Rough figures, taken from calculations and perturbed at random

1. SnO2 (space group P42/mnm), vacancy-mediated fluorine diffusion, rutile, on O's site, paired with a vacancy of O, charge +1: approximate HSE06 (remark: The lowest form has the vacancy as far from the guest as the definition allows, so they may repel, and be kept together only by the definition; In r2SCAN, at the highest saddle, a mostly filled level lies 0.13 eV above the host's conduction edge, so with that method's gap the defect may not hold this charge there) energy barrier for diffusion (excluding formation) (in all three dimensions) 2.59 eV
2. HfSiO4 (space group I41/amd), vacancy-assisted F on O sites (with V_O) in the +1 charge state, zircon-type: approximate HSE06 rate-limiting migration barrier (in all three dimensions) 4.89 eV
3. SiO2 (space group P3221), Cr on interstitial sites with charge +2, α-quartz, unpaired electrons: 4: approximate HSE06 migration barrier (along [0 0 1]) 0.24 eV
4. θ-Al2O3, F substituting O and migrating via a O vacancy with charge +1: approximate HSE06 (remark: At the highest saddle the closed shell isn't the lowest electronic state) energy barrier for diffusion (excluding formation) (along [0 1 0]) 3.64 eV
5. BN, substitutional Sn on the B sublattice diffusing with a B vacancy in charge state -2, zinc-blende: approximate r2SCAN rate-limiting migration barrier (in all three dimensions) 4.4 eV
6. SiC (space group P63mc), H_int with charge -1, 4H: approximate HSE06 rate-limiting migration barrier (within the (0 0 1) plane) 2.4 eV
7. Ti (space group P63/mmc), Ti-site W with an adjacent Ti vacancy, hcp: approximate r2SCAN migration barrier (within the (0 0 1) plane) 0.81 eV
8. TiO2 (space group P42/mnm), migration of interstitial Sb, rutile, charge +5: approximate r2SCAN (remark: r2SCAN's barrier changed by -0.58 eV from the smaller supercell to the larger, so it may not be converged in the cell's size) long-range migration barrier (within the (0 0 1) plane) 1.57 eV
9. AlAs, interstitial Fe atom carrying total charge 0, zinc-blende, unpaired electrons: 2: approximate r2SCAN migration barrier (in all three dimensions) 0.61 eV
10. Mo, vacancy-mediated Mn_Mo (V_Mo partner), bcc: approximate r2SCAN migration enthalpy (in all three dimensions) 1.53 eV
11. GaP (space group F-43m), 0 state of the interstitial Mn atom, zinc-blende, unpaired electrons: 3: approximate HSE06 energy barrier for diffusion (excluding formation) (in all three dimensions) 0.55 eV
12. LiTaO3, F_i in charge state +1, rhombohedral: approximate HSE06 (remark: The r2SCAN search in 80 sites also met a path whose top is at only about 2.2 eV; At the highest saddle the closed shell isn't the lowest electronic state) energy barrier for diffusion (excluding formation) (in all three dimensions) 2.98 eV
13. HfO2 (space group Pca21), F migration by the vacancy mechanism, polar orthorhombic, on O's site, paired with a vacancy of O, charge +1: approximate HSE06 (remark: At the highest saddle the closed shell isn't the lowest electronic state; If the spin changes on the way, to 2 unpaired electrons, the barrier in r2SCAN could be as low as 2.42 eV; If the spin changes on the way, to 2 unpaired electrons, the barrier in HSE06 could be as low as 2.57 eV; In r2SCAN, in the smaller cell, this record's own spin lies at only 1.73 eV at the highest saddle of the path with 2 unpaired electrons) energy barrier for diffusion (excluding formation) (along [0 0 1]) 2.49 eV
14. C (space group Fd-3m), Si_i [0], diamond-cubic, unpaired electrons: 2: approximate HSE06 (remark: If the spin changes on the way, to 0 unpaired electrons, the barrier in r2SCAN could be as low as 4.75 eV; If the spin changes on the way, to 0 unpaired electrons, the barrier in HSE06 could be as low as 4.83 eV, or lower if opposite spins part) kinetic barrier to long-range diffusion (in all three dimensions) 6.78 eV
15. Co (space group P63/mmc), O_i, hcp: approximate r2SCAN hopping barrier for long-range diffusion (within the (0 0 1) plane) 1.22 eV
16. ZrO2 (space group P21/c), migration of interstitial Ca, monoclinic, charge +2: approximate r2SCAN activation energy for migration (within the (-1 0 2) plane) 2.69 eV
17. MoS2 (space group P63/mmc), +1 state of Na_int, bulk 2H: approximate r2SCAN (remark: r2SCAN's barrier changed by -0.16 eV from the smaller supercell to the larger, so it may not be converged in the cell's size) kinetic barrier to long-range diffusion (within the (0 0 1) plane) 1.42 eV
18. ZnSe (space group F-43m), Ge migration by the interstitial mechanism, zinc-blende, charge +2: approximate r2SCAN rate-limiting migration barrier (in all three dimensions) 0.9 eV
19. hexagonal La2O3, Ru interstitial with charge +2: approximate HSE06 (remark: If the spin changes on the way, to 2 unpaired electrons, the barrier in r2SCAN could be as low as 2.71 eV; If the spin changes on the way, to 2 unpaired electrons, the barrier in HSE06 could be as low as 2.69 eV) migration enthalpy (within the (0 0 1) plane) 3.35 eV
20. YF3, +2 state of diffusing Be interstitials, orthorhombic: approximate HSE06 energy barrier for diffusion (excluding formation) (along [0 1 0]) 0.62 eV
21. InGaAs2 (space group P-4m2), Sn migration by the interstitial mechanism, ordered zinc-blende, charge +2: approximate HSE06 (remark: In r2SCAN a form with the displaced host atom further from the guest, or the host further rearranged, lies up to 0.1 eV below the lowest compact form) migration barrier (within the (0 0 1) plane) 0.54 eV
22. Sc2O3, Ga interstitial in charge state +3, bixbyite: approximate r2SCAN diffusion barrier (in all three dimensions) 1.49 eV
23. ZrSiO4, interstitial Ru [+1], zircon-type, unpaired electrons: 1: approximate HSE06 (remark: If the spin changes on the way, to 3 unpaired electrons, the barrier in r2SCAN could be as low as 1.00 eV; If the spin changes on the way, to 3 unpaired electrons, the barrier in HSE06 could be as low as 1.02 eV) migration barrier (at least along [0 0 1]) 0.99 eV
24. Ge, interstitial K in charge state +1, diamond-cubic: approximate r2SCAN long-range migration barrier (in all three dimensions) 1.12 eV
25. GaSb (space group F-43m), vacancy-mediated Ca diffusion, zinc-blende, on Ga's site, paired with a vacancy of Ga, charge -4: approximate HSE06 (remark: The guest and the vacancy have formal charges of one sign, so they may repel, and be kept together only by the definition) migration energy (in all three dimensions) 1.94 eV
26. rutile GeO2, Ta atom at an interstitial site [+5]: approximate HSE06 (remark: r2SCAN's barrier changed by -0.85 eV from the smaller supercell to the larger, so it may not be converged in the cell's size; In r2SCAN a form with the displaced host atom further from the guest, or the host further rearranged, lies up to 0.8 eV below the lowest compact form) diffusion barrier (in all three dimensions) 2.27 eV
27. WSe2 (space group P63/mmc), S_Se + V_Se complex with charge 0, bulk 2H: approximate HSE06 rate-limiting migration barrier (within the (0 0 1) plane) 3.01 eV
28. SnO, diffusing Ta interstitials in the +3 charge state, tetragonal: approximate HSE06 (remark: r2SCAN's barrier changed by +0.70 eV from the smaller supercell to the larger, so it may not be converged in the cell's size) migration barrier (within the (0 0 1) plane) 1.52 eV
29. wurtzite ZnO, Fe interstitial [+2], unpaired electrons: 4: approximate HSE06 migration energy (within the (0 0 1) plane) 0.24 eV
30. rhombohedral LaAlO3, interstitial Au atom carrying total charge -1: approximate r2SCAN migration barrier (within the (1 -1 2) plane) 1.7 eV
31. rock-salt MgO, Sn atom at an interstitial site [+2]: approximate r2SCAN energy barrier for diffusion (excluding formation) (in all three dimensions) 2.2 eV
32. Rh, C_int, fcc: approximate r2SCAN rate-limiting migration barrier (in all three dimensions) 1.36 eV